Estimates for ideal, clean interfaces

platinum monogermanide (001) on lithium phosphide (0001)
functional: estimated r2SCAN+rVV10
remark: this method failed a lab check: work of separation
work of separation: 1.3 J/m²